Surrogate-model predictions

monoclinic HfO2, Ni at an interstitial site directly beside one As atom in place of a host O atom by surrogate HSE06 => binding energy of the neutral pair 1.93 eV